Predictions of a model fitted to DFT for known or invented materials (not first-principles results)

According to ML-r2SCAN, Sc3TaB6 [Amm2] has a shear modulus of elasticity of 190 GPa.
According to ML-r2SCAN, UCr3B4W2 [Pbam] has a shear modulus of elasticity of 183 GPa.